Estimates, from a fitted model

Columns: ML-estimated Debye temperature [K]; ML-estimated melting temperature [kelvins]
Mn(IrO3)2 is 478 1800
Ta0.91W0.09Se2 is 201 1600
MnCo2NiO6 is 546 1600
cubic LiCu3Ir4O12 (Im-3) is 397 1400
CFeGe3 is 401 1100
TiMgAg is 301 1100
Co0.01La0.99Cu0.4Te2 is 211 1500
EuNi2 is 239 1400
FeAgSbO4 is 375 1400
Mn2Nb6Pd3 is 305 1600
Zn3Al2Ge6O18 is 500 1700
LaSr0.38Ba0.62NiO4 is 364 1800
TaMn is 392 2300
Ti0.98Pd1.02 is 271 1700
CeSi5 (P21/m) is 432 1400
YMn0.96Ti0.04O3 is 506 2100
Cd2.99Y0.01Sb1.43Al0.57 is 150 700
LaCu is 170 970
SmBi2Pt2 is 160 1500
orthorhombic KCeCdS3 (Cmcm) is 227 1500
Ga2Ni3N is 349 1200
HfNiSb is 284 1800
V3Sb7 is 239 1200
SrNi3P is 295 1400